Surrogate-model predictions

{"compound": "film of NdMg2(110) [Fd-3m] on KLaTe2(01-12) [R-3m]", "method": "surrogate r²SCAN+rVV10", "remark": "this method failed a lab check: work of separation", "work of separation [J/m^2]": 0.96}
{"compound": "film of cesium lead fluoride (100) [Pm-3m] on strontium telluride (100) [Fm-3m]", "method": "surrogate r²SCAN+rVV10", "work of separation [J/m^2]": 0.66}
{"compound": "film of strontium cyanamide (01-12) [R-3m] on copper gallium diselenide (110) [I-42d]", "method": "surrogate r²SCAN+rVV10", "work of separation [J/m^2]": 0.91}
{"compound": "Cd(0001) on TiSi(001) (FeB structure)", "method": "surrogate r²SCAN+rVV10", "remark": "this method has passed no lab check, and failed one on pairs that react", "work of separation [J/m^2]": 1.58}